Formula, Functional, Remark, Schottky barrier to the conduction band [eV]
Fm-3m Ni(100) on R3m MoS2(0001), ML-r2SCAN+rVV10 with HSE06 band edges, this method failed a lab check, 0.66